Within ML-r2SCAN+rVV10 shifted to the HSE06 gap, Tl2ThSnS4 (P2/m, No. 10) is found to have a birefringence at a wavelength of 589 nm of 0.186.
Sn3Se7 (P1, No. 1) was studied in ML-r2SCAN+rVV10 shifted to the HSE06 gap, where its birefringence at a wavelength of 589 nm equals 0.67.